Output of a DFT surrogate for materials that may not exist (not simulated directly):

1. BeAg2GeO4 [Pc]: ML-r2SCANh (remark: without LO-TO splitting) highest optical phonon frequency at Γ 859 1/cm
2. Ti6O12BP [P2]: ML-r²SCAN (remark: without LO-TO splitting) highest optical phonon frequency at Γ 1228 1/cm
3. Mo3InRa2P2O16 [C2/c]: ML-r2SCAN+U (remark: without LO-TO splitting) highest optical phonon frequency at Γ 1054 1/cm
4. Li4Ag3AuF15 [R3]: ML-r²SCAN (remark: without LO-TO splitting) highest optical phonon frequency at Γ 554 1/cm
5. Y3SbO6 [R3]: ML-r²SCAN (remark: without LO-TO splitting) highest optical phonon frequency at Γ 600 1/cm
6. Li6CaLuF11 [R3]: ML-r²SCAN (remark: without LO-TO splitting) highest optical phonon frequency at Γ 555 1/cm
7. SrCaIr2O6 [Imm2]: ML-r²SCAN (remark: without LO-TO splitting) highest optical phonon frequency at Γ 668 1/cm
8. Al3AcCaO7 [P21]: ML-r²SCAN (remark: without LO-TO splitting) highest optical phonon frequency at Γ 905 1/cm
9. TaZrYO6 [P21/c]: ML-r²SCAN (remark: without LO-TO splitting) highest optical phonon frequency at Γ 818 1/cm
10. Sr4Ba2Hf5TiO18 [C2/m]: ML-r²SCAN (remark: without LO-TO splitting) highest optical phonon frequency at Γ 829 1/cm
11. AlAs2RhSe5S [P-1]: ML-r2SCAN+rVV10 (remark: without LO-TO splitting) highest optical phonon frequency at Γ 405 1/cm
12. VScBa2O6 [R3]: ML-r2SCAN+U (remark: without LO-TO splitting) highest optical phonon frequency at Γ 756 1/cm
13. Cs8Li4Mn9Pb6O30 [P-1]: ML-r2SCAN+U (remark: without LO-TO splitting) highest optical phonon frequency at Γ 766 1/cm
14. IrTc6F12 [R-3]: ML-r²SCAN (remark: without LO-TO splitting) highest optical phonon frequency at Γ 599 1/cm
15. CsSbO2 [Pnma]: ML-r2SCAN+rVV10 (remark: without LO-TO splitting) highest optical phonon frequency at Γ 706 1/cm
16. HgCs2I4 [P21/m]: ML-r2SCAN+rVV10 (remark: without LO-TO splitting) highest optical phonon frequency at Γ 145 1/cm
17. SrSiN2 [I-42d]: ML-r²SCAN (remark: without LO-TO splitting) highest optical phonon frequency at Γ 947 1/cm
18. YGe2NbO8 [I-4m2]: ML-r²SCAN (remark: without LO-TO splitting) highest optical phonon frequency at Γ 897 1/cm
19. NiMgCaH4 [P213]: ML-r²SCAN (remark: without LO-TO splitting) highest optical phonon frequency at Γ 1711 1/cm
20. SrMg2Al3Sb3 [C2/m]: ML-r2SCAN+rVV10 (remark: without LO-TO splitting) highest optical phonon frequency at Γ 341 1/cm
21. BaMg3CrO12P2 [P-3]: ML-r2SCAN+rVV10 (remark: without LO-TO splitting) highest optical phonon frequency at Γ 1153 1/cm
22. Ti4Si10Ni11B [R-3m]: ML-r²SCAN (remark: without LO-TO splitting) highest optical phonon frequency at Γ 593 1/cm
23. CrBeY3S7 [P63]: ML-r2SCAN+rVV10 (remark: without LO-TO splitting) highest optical phonon frequency at Γ 553 1/cm
24. Mo2Zr [Fd-3m]: ML-r²SCAN (remark: without LO-TO splitting) highest optical phonon frequency at Γ 307 1/cm